Surrogate-model predictions

Calculations on 6H SiC(0001)B grown on trigonal ZrS$_2$(0001) with estimated r2SCAN+rVV10 yield a work of separation of 0.72 J/m².
With estimated r2SCAN+rVV10, we obtain for cubic CdS(110) grown on hexagonal BaAgP(10-10) a work of separation of 0.62 J/m².
Calculations on Pnma IrSi(011) on F-43m GaP(100) with estimated r2SCAN+rVV10 (remark: this method failed a lab check: work of separation) yield a work of separation of 2.04 J/m².
With estimated r2SCAN+rVV10, we obtain for cubic TiNiSn(100) grown on orthorhombic Sb$_2$S$_3$(100) a work of separation of 1.46 J/m².
Calculations on Pm-3m NbO(100) on Fm-3m K2PdCl6(100) with estimated r2SCAN+rVV10 (remark: this method failed a lab check: work of separation) yield a work of separation of 2.02 J/m².
With estimated r2SCAN+rVV10, we obtain for TaN(11-20) (P-62m) grown on orthorhombic GaO$_2$H(100) (remark: this method failed a lab check: work of separation) a work of separation of 1.64 J/m².
With estimated r2SCAN+rVV10, we obtain for an AgMg(110)/ZrSi(111) stack (remark: this method has passed no lab check, and failed one on pairs that react) a work of separation of 2.08 J/m².
With estimated r2SCAN+rVV10, we obtain for tetragonal CoPt(100) grown on tetragonal Tb$_2$O$_2$Te(102) (remark: this method failed a lab check: work of separation) a work of separation of 2.09 J/m².
With estimated r2SCAN+rVV10, we obtain for hexagonal Cr$_2$AlC(0001) grown on fcc Pd(100) a work of separation of 5.43 J/m².
Calculations on tetragonal Ta$_2$Si(112) grown on rhombohedral CdCN$_2$(01-12) with estimated r2SCAN+rVV10 (remark: this method failed a lab check: work of separation) yield a work of separation of 2.09 J/m².
Calculations on cubic ZrRh$_3$(111) grown on fcc Al(100) with estimated r2SCAN+rVV10 yield a work of separation of 4.42 J/m².
Calculations on tetragonal CrO$_2$(101) grown on cubic NiAl(110) with estimated r2SCAN+rVV10 yield a work of separation of 2.12 J/m².
Calculations on Fm-3m Ag(100) on Fm-3m Cu(100) with estimated r2SCAN+rVV10 yield a work of separation of 2.77 J/m².
Calculations on trigonal Ge$_2$Sb$_2$Te$_5$(0001) grown on tetragonal HfO$_2$(101) with estimated r2SCAN+rVV10 yield a work of separation of 0.35 J/m².
Calculations on a Nb(110)/Ta-terminated Ta$_2$N(10−11) stack with estimated r2SCAN+rVV10 (remark: this method has passed no lab check, and failed one on pairs that react) yield a work of separation of 4.48 J/m².
With estimated r2SCAN+rVV10, we obtain for cubic YZn(110) grown on C15 MgCu$_2$(111) a work of separation of 2.89 J/m².
Calculations on rhombohedral Sb(0001) grown on hexagonal AuSn(0001) with estimated r2SCAN+rVV10 yield a work of separation of 1.22 J/m².
Calculations on cubic YPd$_3$(110) grown on hexagonal Ti$_2$AlC(0001) with estimated r2SCAN+rVV10 yield a work of separation of 4.31 J/m².
Calculations on pyrochlore Bi$_2$Ir$_2$O$_7$(100) grown on orthorhombic ZnSiN$_2$(010) with estimated r2SCAN+rVV10 (remark: this method failed a lab check: work of separation) yield a work of separation of 2.07 J/m².
Calculations on Im-3m Na(100) on P63/mcm Y5Si3(10-10) with estimated r2SCAN+rVV10 yield a work of separation of 0.92 J/m².
With estimated r2SCAN+rVV10, we obtain for hexagonal Co(0001) grown on zinc-blende ZnTe(110) (remark: this method failed a lab check: work of separation) a work of separation of 1.45 J/m².
Calculations on I4/mmm Tb2O2Te(102) on P-3m1 AgScSe2(10-14) with estimated r2SCAN+rVV10 yield a work of separation of 1.01 J/m².
Calculations on B2 TiTc(100) grown on cubic InAs(100) with estimated r2SCAN+rVV10 (remark: this method failed a lab check: work of separation) yield a work of separation of 3.62 J/m².
Calculations on C15 ZrW$_2$(100) grown on triclinic HfZrO$_4$(001) [baddeleyite (001)] with estimated r2SCAN+rVV10 (remark: this method failed a lab check: work of separation) yield a work of separation of 2.85 J/m².